- CsTlBr2 (space group Cmcm): ML-r2SCAN and r2SCAN+rVV10 static k value 9.4
- Li10GaFe3W2O17 (space group P21/c): ML-DFT (r2SCAN) static k value 25.3
- Cs2GeP4O13 (space group Pna21): ML-PBE0 static k value 6.12
- RbAg3SeS (space group C2/m): ML-r2SCAN and r2SCAN+rVV10 static k value 13.1
- SmMoO4Cl (space group C2/m): ML-DFT (r2SCAN) static k value 8.9
- Na2SrCdAs2 (space group Pmc21): ML-r2SCAN and r2SCAN+rVV10 static k value 16.8
- K14TaAsS7O26 (space group R-3m): ML-DFT (r2SCAN) static k value 8.2
- Na2PdTeO6 (space group R3): ML-DFT (r2SCAN) static k value 8.5
- Ba2LuTaO6 (space group R-3m): ML-PBE0 static k value 40.6
- SrCrTeO6 (space group P-1): ML-DFT (r2SCAN) static k value 12.3
- calcium chromate(VI) (space group P2/c): ML-r2SCAN+U static k value 12.5
- SrCe2MnS5 (space group I4/mcm): ML-r2SCAN and PBEsol+U static k value 25.7
- hafnium titanate (space group P21212): ML-hybrid DFT (HSE06) static k value 70
- Ag2Mg2SeO6 (space group C2): ML-DFT (r2SCAN) static k value 8.2
- Cs2FeInO4 (space group P-1): ML-r2SCAN+U, with HSE06's ε∞ static k value 10.4
- SrCaAs2O7 (space group P-1): ML-DFT (r2SCAN) static k value 9.9
- Sr2PdTeS6 (space group C2/m): ML-DFT (r2SCAN) static k value 21.2
- Rb2(H3PO4)(TeO4) (space group Pc): ML-DFT (r2SCAN) static k value 7.0
- tetragonal Pr2MoO6 (space group I41/acd): ML-r2SCAN+U static k value 14.0
- LaUMoO6 (space group P-31c): ML-r2SCAN+U and HSE06 static k value 19.8
- SrMg2TeMo3O12 (space group P-1): ML-r2SCAN and HSE06 static k value 10.0
- NiSi3P4 (space group Pmc21): ML-hybrid DFT (HSE06) static k value 14.4
- PtIn2Se4 (space group I4/m): ML-r2SCAN and r2SCAN+rVV10 static k value 11.9
- TbBi2O4Cl (space group P4/mmm): ML-DFT (r2SCAN) static k value 24.6